The numbers that follow are not calculations or measurements: all are machine-learned estimates of what the specified method would give. Some random noise has been added.

Note on the dopant-decorated vacancy TeV in silicon with a single Au interstitial attached: interstitial trapping energy (energy before capture minus energy after, neutral charge states throughout) with ML-predicted hybrid DFT (HSE06) is 4.8 eV.
The binding energy (positive means attraction) for neutral defects that ML-predicted hybrid DFT (HSE06) assigns to N on Ge's site next to Sb on Ge's site in zinc-blende SiGe (F-43m, an ordered alloy) is 1.2 eV.
For the pairing energy for neutral pair from neutral constituents (> 0 is attractive) of interstitial vanadium complexed with interstitial Zr in germanium, ML-predicted hybrid DFT (HSE06) yields 2.1 eV.
System: the complex formed by a substitutional Al atom and a substitutional C atom (AlGe–CGe) in diamond-cubic germanium (Fd3̄m); functional: ML-predicted hybrid DFT (HSE06); E_bind (neutral defects, positive if bound): 0.59 eV.
Modelling F on Ge's site next to interstitial Co in diamond-cubic Ge (Fd-3m) with ML-predicted hybrid DFT (HSE06), one finds that the binding energy (neutral defects, positive = bound) is about 1.9 eV.
For an In substitutional neighboring a N substitutional in Si, the ML-predicted hybrid DFT (HSE06) association energy (> 0 is attractive) for neutral pair from neutral constituents is 1.9 eV.
The ML-predicted hybrid DFT (HSE06) data give the interstitial trapping energy for the Ga3V cluster in diamond cubic elemental silicon after capturing the N interstitial (remark: all defects neutral) as 3.7 eV.
ML-predicted hybrid DFT (HSE06) | a substitutional Ru atom paired with a substitutional Sr atom in silicon-I | complex binding energy (positive = bound) for neutral defects | about 2.3 eV
